Estimated by a model fitted to DFT

ML-HSE06 run on α-quartz SiO2 (space group P3221), Ga at a Si site paired with a Cr interstitial (remark: shallow levels aren't counted) finished: CBM-referenced depth of ε(+1/0) = 3.88 eV
ML-HSE06 run on 2H-WS2 (space group P63/mmc), nearest-neighbor pair of Ta substituting for W and Sr on the W site (remark: shallow levels aren't counted) finished: E_C − ε(-1/-2) = 0.56 eV